Machine-learning estimates, not calculations

Calculations on Pb(001) on C(001) (diamond structure) with estimated r2SCAN+rVV10 (remark: this method failed its lab check) yield a work of separation of 1.25 J/m^2.
With estimated r2SCAN+rVV10, we obtain for R-3m CsICl2(01-12) grown on R-3m RbLuS2(0001) a work of separation of 0.24 J/m^2.
Calculations on I41/amd WB(112) grown on I-4 Ni3P(110) with estimated r2SCAN+rVV10 yield a work of separation of 3.39 J/m^2.
Calculations on P-31c Ti6O(10-10) grown on Cmcm SnSe(111) with estimated r2SCAN+rVV10 (remark: this method failed a lab check: work of separation) yield a work of separation of 3.31 J/m^2.
Calculations on I4/mcm Ta2B(101) grown on P63/mmc Hf(0001) with estimated r2SCAN+rVV10 yield a work of separation of 4.58 J/m^2.
With estimated r2SCAN+rVV10, we obtain for Fm-3m LiF(100) grown on Pnma SrZrO3(001) a work of separation of 0.59 J/m^2.
With estimated r2SCAN+rVV10, we obtain for R-3m B6As(10-11) grown on P21/c SrBiO3(010) a work of separation of 3.37 J/m^2.
Calculations on P42/mnm RuO2(101) on I41/amd YSi2(001) with estimated r2SCAN+rVV10 yield a work of separation of 3.54 J/m^2.
Calculations on I4/mmm WSi2(001) grown on Cmcm TlI(010) with estimated r2SCAN+rVV10 (remark: this method failed a lab check: work of separation) yield a work of separation of 0.63 J/m^2.
With estimated r2SCAN+rVV10, we obtain for the Ti(0001)/Zr-terminated Zr2SnC(0001) (211 MAX type) interface (remark: this method has passed no lab check, and failed one on pairs that react) a work of separation of 3.91 J/m^2.
With estimated r2SCAN+rVV10, we obtain for Pm-3m LaCd(111) grown on Fd-3m SrPd2(111) a work of separation of 2.66 J/m^2.
Calculations on P213 RhSi(100) on P4/nmm LaSF(001) with estimated r2SCAN+rVV10 (remark: this method failed a lab check: work of separation) yield a work of separation of 1.11 J/m^2.